H-terminated diamond(001) with an yttrium dicarbide overlayer by ML-r2SCAN with HSE06 band edges (remark: this method failed a lab check) -> Schottky barrier height for electrons 3.96 eV
amorphous Si36Hf36Au28 oxide by ML-r2SCAN+rVV10 (remark: a learned potential made the glass) -> formation energy per atom (E_form) -2.81 eV per atom